Machine-learning estimates, not calculations

Calculations on the interface between Ba (110) and δ-MoN-type MoN (0001) with estimated r2SCAN+rVV10 (remark: this method has passed no lab check, and failed one on pairs that react) yield a work of separation of 2.67 J/m².

With estimated r2SCAN+rVV10, we obtain for a film of BaPbO<sub>3</sub> (121) on Ag<sub>3</sub>PO<sub>4</sub> (110) a work of separation of 1.23 J/m².

Calculations on a film of CaTi<sub>2</sub>O<sub>4</sub> (001) on Au (110) with estimated r2SCAN+rVV10 yield a work of separation of 2.01 J/m².

Calculations on Fd-3m LaRh2(110) on P-62m TaN(10-11) with estimated r2SCAN+rVV10 yield a work of separation of 3.12 J/m².